# Values estimated by a neural network for real and hypothetical materials (not first-principles results)

When the (112) surface of Ba5SrGa4 (space group C2/m) is calculated with ML-PBEsol, the surface energy per unit area is 0.4 J m⁻².

When the (110) surface plane of Ag5Cd2In5(SeO4)12 (space group P2/m) is calculated with ML-r2SCAN, the surface energy per unit area is 0.4 J m⁻².

We ran ML-r2SCAN on the (101) surface plane of AcRhHg (space group Cmcm) and found that its surface energy per unit area is 0.8 J m⁻².

We ran ML-r2SCAN on the (121) surface plane of Sc2Cu2Ga (space group Immm) and found that its surface energy per unit area is 1.4 J m⁻².